{"formula": "ScRhIn", "sg": "P-62m", "case": "(11-21) surface", "xc": "ML-RPBE", "RPBE-calculated adsorption energy E_ads for CO [eV]": -1.51}
{"formula": "TiGe2 (110)", "sg": "No. 63", "xc": "an ML model of the study of adsorption in HSE06 (starting from r2SCAN's structures)", "E_ads(O) from HSE06 [eV]": -0.76}